Estimates, from a fitted model

Columns: ML-estimated volume per atom [Å³/atom]; ML-estimated hardness [gigapascals]
ZrCaSe$_2$O$_5$ is 15.84 4.27
KSi$_2$As$_3$ is 25.6 3.60
AlP2Se2 is 23.9 2.97
Ni$_{21}$Tb$_2$B$_6$ is 10.61 9.6
CuC$_2$Ge$_4$H$_3$S is 15.80 3.93
Na2Mo2H4CuO10 is 11.58 3.06
MnCs$_2$AsHS$_3$F$_4$ is 22.2 1.27
Pr$_{0.9}$Ce$_{0.1}$RhIn$_5$ is 23.2 2.30
K3Ag3H8Hf10 is 16.32 3.70
GdCr6Sn6 is 18.57 3.77
Na2MoCl4 is 24.4 0.93
H$_{11}$C$_4$N$_2$ClO$_2$ is 8.68 1.18
Rb$_2$LuAsMoO$_8$ [Ibca, orthorhombic] is 17.19 3.45
AuZn$_3$Tl$_7$Cl$_{16}$ is 28.4 0.75
Cs3Si2Br9 [P63/mmc] is 34.9 0.96
Al$_3$KH$_4$O$_7$ [C2/c, monoclinic] is 10.09 4.76
SrH$_4$NF$_3$ [Pm$\bar{3}$m, cubic] is 9.86 1.32
LaC2O6F2 is 12.82 3.15
NdH₇Br₄NO₆ is 15.17 0.58
Ag11H2NCl11 is 20.8 0.55
In$_{0.85}$Al$_{0.15}$As is 27.0 3.98
Ir$_4$Cu$_3$SrO$_{12}$ is 10.64 11.5
Ge2PbO3 is 16.37 3.53
ErK$_3$Ge$_2$O$_7$ is 16.35 4.19
Ba2Cd(SeH)6 is 21.8 1.17
K2PtN4Br2S4 is 22.7 0.99
cobalt(III) bromide [C2/c, monoclinic] is 26.5 1.24
ErGeRb is 32.3 2.11
AlAu$_{2.8}$F$_{0.2}$ [Pm$\bar{3}$m, cubic] is 16.23 2.99
BVO$_4$ is 11.98 7.9
Ag$_5$KO$_3$ is 17.91 1.63
AlCaBaCl$_7$ is 26.8 1.15